Rough figures, taken from calculations and perturbed at random

We ran approximate HSE06 on the Al-on-C substitution next to S on the C sublattice in C in Fd-3m and found that its binding energy for E_F pinned at mid-gap is 2.64 eV.
When C on O's site next to interstitial F in monoclinic HfO2 in P21/c is calculated with approximate HSE06 (remark: C_O–F_i can rearrange into a lower defect; F_i can rearrange into a lower defect), the binding energy (positive if they attract) (C_O(-2) + F_i(-1) → C_O–F_i(-3)) is -0.14 eV.
When substitutional nitrogen on the oxygen sublattice next to tantalum on the hafnium site in Hf0.5Zr0.5O2 in hafnia's polar orthorhombic form, with Hf and Zr in alternate (001) planes is calculated with approximate HSE06 (remark: some electrons of N_O–Ta_Hf(-5) may be the host's own; N_O–Ta_Hf(-5) may not be converged; some electrons of Ta_Hf(-4) may be the host's own), the reaction energy gain for N_O(-1) + Ta_Hf(-4) → N_O–Ta_Hf(-5) is -0.77 eV.
When Ga at an Al site beside Ga replacing an Al atom in θ-Al2O3 is calculated with approximate HSE06, the pair binding energy (Ga_Al(0) + Ga_Al(0) → Ga_Al–Ga_Al(0)) is -0.01 eV.
We ran approximate HSE06 on Hf at a site normally held by In immediately neighbouring substitutional Mg on the In site in bixbyite In2O3 and found that its E_B (neutral) is 2.26 eV.
We ran approximate HSE06 on the V_O-V_Sc pair in cubic Sc2O3 and found that its binding energy (positive if they attract) (between neutral defects) is 5.95 eV.
We ran approximate HSE06 on aluminum substituting for silicon paired with fluorine substituting for oxygen in Si2N2O in Cmc21 and found that its Fermi-level-dependent binding energy at mid-gap is 1.42 eV.
When substitutional Sn on the Ga site with an empty O lattice site as its nearest neighbour in β-Ga2O3 is calculated with approximate HSE06, the charge-neutral pair binding energy is 1.09 eV.
We ran approximate HSE06 on aluminum in place of one silicon atom paired with substitutional carbon on the silicon sublattice in beta-Si3N4 (remark: the host may rearrange around Al_Si–C_Si(+1)) and found that its stabilization energy of the pair in Al_Si(0) + C_Si(+1) → Al_Si–C_Si(+1) is 0.92 eV.
When Ga on the Ge site next to S substituting for Ge in alpha-Ge is calculated with approximate HSE06, the energy lowering upon pairing, Ga_Ge(-1) + S_Ge(+1) → Ga_Ge–S_Ge(0) is 0.64 eV.
We ran approximate HSE06 on nitrogen at an oxygen site beside nitrogen at an oxygen site in crystalline InGaZnO4, with Ga and Zn ordered in rows (remark: the host may rearrange around N_O(+2)) and found that its complex binding energy, N_O(0) + N_O(+2) → N_O–N_O(+2) is 2.81 eV.
We ran approximate HSE06 on the F-on-O substitution in the first coordination shell of the Al_Si substitutional defect in HfSiO4 in I41/amd and found that its binding energy (Fermi level at mid-gap) is 0.94 eV.
We ran approximate HSE06 on Zn substituting for Sn with Nb on the Sn sublattice as its nearest neighbour in rutile SnO2 in P42/mnm and found that its neutral-state association energy is 2.74 eV.
We ran approximate HSE06 on a complex of a vacant phosphorus site and interstitial hydrogen in zinc-blende GaP (remark: v_P–H_i can rearrange into a lower defect; v_P can rearrange into a lower defect) and found that its binding energy (positive if they attract) (v_P(+1) + H_i(+1) → v_P–H_i(+2)) is 1.18 eV.
When substitutional Li on the Ga sublattice next to a Mg atom occupying a Ga site in hexagonal GaN is calculated with approximate HSE06 (remark: the host may rearrange around Li_Ga–Mg_Ga(+1)), the fixed-charge binding energy (q = +1) is 1.28 eV.
We ran approximate HSE06 on a nearest-neighbor pair of a phosphorus vacancy and a vacant indium site in zinc-blende InP in F-43m (remark: v_In(0) can rearrange into a lower defect; the host may rearrange around v_In(0); v_In can rearrange into a lower defect) and found that its energy lowering upon pairing, v_In(0) + v_P(+1) → v_In–v_P(+1) is 2.8 eV.